Surrogate-model predictions for possibly hypothetical materials.

crystal & symmetry & functional & result \\
\hline
RbPbTaS4 & P21/m & ML-DFT-HSE06 & ion-clamped dielectric constant 4.83 \\
Na2LiPSe4 & I-4 & ML-DFT-r2SCAN & r2SCAN electronic dielectric constant 4.55 \\